Neural-network predictions for real and hypothetical materials (not simulated directly):

[ML-r2SCAN with HSE06 band edges] BaCr2S4 (space group #59), oxygen substitutional on sulfur (O(S)) (remark: further charges may be stable): (0/1−) CTL above the VBM = 2.48 eV
[ML-r2SCAN with HSE06 band edges] ZnAlPSe (space group R3m), C on P's site (remark: further charges may be stable): (0/1−) CTL above the VBM = 0.10 eV
[ML-DD-RSH-CAM] BaTiSi3O9 (space group #188), oxygen monovacancy (V(O)) (remark: further charges may be stable): (0/1−) CTL above the VBM = 6.56 eV
[ML-r2SCAN+rVV10 with HSE06 band edges] hexagonal cesium cadmium tribromide, selenium substitutional on bromine (Se(Br)) (remark: further charges may be stable): (0/1−) CTL above the VBM = 1.72 eV
[ML-HSE06 hybrid DFT] Sr4Mg5Ga6P10 (space group P3m1), C on P's site (remark: further charges may be stable): (0/1−) CTL above the VBM = 0.02 eV
[ML-DD-RSH-CAM] chalcopyrite zinc germanium dinitride, copper substitutional on zinc (Cu(Zn)) (remark: further charges may be stable): (0/1−) CTL above the VBM = 2.51 eV
[ML-HSE06 hybrid DFT] Cs5Ta2S4Cl9 (space group Immm), S vacancy (remark: further charges may be stable): (0/1−) CTL above the VBM = 2.48 eV
[ML-r2SCAN+rVV10 with HSE06 band edges] SrIn2Se4 (space group #70), tin substitutional on indium (Sn(In)) (remark: further charges may be stable): (0/1−) CTL above the VBM = 2.01 eV
[ML-r2SCAN+rVV10 with HSE06 band edges] Ba4Hf3TiO12 (space group Im-3m), Hf vacancy (remark: further charges may be stable): (0/1−) CTL above the VBM = 1.22 eV
[ML-r2SCAN+rVV10 with HSE06 band edges] BaSe3 (barium triselenide) (space group #113), arsenic substitutional on selenium (As(Se)) (remark: further charges may be stable): (0/1−) CTL above the VBM = 0.93 eV
[ML-HSE06 hybrid DFT] NaBeP (space group #194), antisite phosphorus on the beryllium sublattice (P(Be)) (remark: further charges may be stable): (0/1−) CTL above the VBM = 1.41 eV
[ML-HSE06 hybrid DFT] RbLiHfO3 (space group #63), nitrogen substitutional on oxygen (N(O)) (remark: further charges may be stable): (0/1−) CTL above the VBM = 2.21 eV
[ML-r2SCAN with HSE06 band edges] MgTe3O6 (space group #65), tellurium monovacancy (V(Te)) (remark: further charges may be stable): (0/1−) CTL above the VBM = 0.69 eV
[ML-r2SCAN with HSE06 band edges] Ra(NO3)2 (radium nitrate) (space group #205), erbium substitutional on radium (Er(Ra)) (remark: further charges may be stable; 4f levels left out): (0/1−) CTL above the VBM = 4.85 eV
[ML-DD-RSH-CAM] Ba2Y(SiO3)2F3 (space group #60), fluorine monovacancy (V(F)) (remark: further charges may be stable): (0/1−) CTL above the VBM = 7.77 eV
[ML-r2SCAN with HSE06 band edges] Fr3ScPa4Sn2O15 (space group #119), antisite tin on the scandium sublattice (Sn(Sc)) (remark: further charges may be stable): (0/1−) CTL above the VBM = 2.06 eV
[ML-r2SCAN+rVV10 with HSE06 band edges] Li4Y3SbSe6S2 (space group P21), Y on Sb's site (remark: further charges may be stable): (0/1−) CTL above the VBM = 2.15 eV
[ML-DD-RSH-CAM] Pb4Ta2O9 (space group P63/m), O vacancy (remark: further charges may be stable): (0/1−) CTL above the VBM = 3.89 eV
[ML-HSE06 hybrid DFT] baghdadite (Ca3ZrSi2O9), lithium substitutional on calcium (Li(Ca)) (remark: further charges may be stable): (0/1−) CTL above the VBM = 0.77 eV
[ML-DD-RSH-CAM] Be2ZnSi3As4P2 (space group #82), lithium substitutional on zinc (Li(Zn)) (remark: further charges may be stable): (0/1−) CTL above the VBM = 0.03 eV
[ML-HSE06 hybrid DFT] Ca2Al2Hf2O9 (space group #60), carbon substitutional on oxygen (C(O)) (remark: further charges may be stable): (0/1−) CTL above the VBM = 3.48 eV
[ML-HSE06 hybrid DFT] LiAlTeSe (space group #33), aluminum monovacancy (V(Al)) (remark: further charges may be stable): (0/1−) CTL above the VBM = 1.31 eV
[ML-HSE06 hybrid DFT] Al5B3C6 (space group #8), aluminum monovacancy (V(Al)) (remark: further charges may be stable): (0/1−) CTL above the VBM = 0.65 eV
[ML-DD-RSH-CAM] YZnPO (space group #166), magnesium substitutional on yttrium (Mg(Y)) (remark: further charges may be stable): (0/1−) CTL above the VBM = 0.01 eV